Crystal	Space group	System	Method	Remark	Result
Ga₄Co₆Si₈Pt₃	P4̄m2	-	ML-r2SCAN, quasi-harmonic to first order	-	mean linear thermal expansion coefficient at 300 K from r2SCAN 9.9 ppm/K
W₃In₂Si₄(201)	C2	-	ML-r2SCAN	-	work function φ 4.42 eV
CuPd(110) on HfC(110) (rock salt structure)	-	-	ML-r2SCAN+rVV10	this method failed a lab check	work of separation W_sep 4.01 J/m^2
YCuMnTe₃(010)	Cmcm	from the bulk band edges	ML-r2SCAN+rVV10	-	valence band maximum below the vacuum level 5.12 eV
NaGaOSe	Pmc2₁	-	ML-r2SCAN+U, with HSE06's ε∞	-	static dielectric constant ε0 7.3
AgTaO₃	C2/m	-	ML-r2SCAN	-	me* 1.35 m₀
CeMoF₆	P312	-	ML-r2SCAN+U	-	me* 38 m₀
glassy La₂O₃-Al₂O₃-SiO₂ (molar ratio 57.1:21.4:21.4)	-	-	ML-r2SCAN+rVV10	a learned potential made the glass	dens. 5.33 g/cm^3
CuGaMo₂O₈	C2/c	-	ML-HSE06	-	predicted band gap 1.37 eV
Sr₃SiO₄I₂	P1̄	-	ML-HSE06, on the structure from r2SCAN+rVV10	-	ion-clamped dielectric constant from the HSE06 hybrid functional 3.25
Y₄InSnC₂(101̄3)	P6̄m2	-	ML-r2SCAN	-	surface formation energy 1.16 J/m^2
In0.4375Ga0.5625As/Sn on Si0.125Ge0.875(110)	-	-	ML-HSE06 + SOC	this method failed a lab check	barrier height for electrons going from In₀.₄₃₇₅Ga₀.₅₆₂₅As to Sn 0.03 eV
film of crystalline Ta₃HfN₄ on alumina	-	-	ML-r2SCAN	a learned potential made the glass; this method failed a lab check	effective gate work function φm,eff 4.72 eV
glassy Se₆₅Si₂₂Te₁₃	-	-	an ML model of a learned potential	-	dens. 3.66 g/cm^3
ordered Mg₀.₅Cd₀.₅GeAs₂	I4̄	B at the Cd position	ML-HSE06	further charges may be stable	(−/0) defect level above the top of the valence band 1.15 eV
Bi₃AsO₇	P1̄	-	ML-r2SCAN	-	electronic contribution to the dielectric constant from r2SCAN 5.47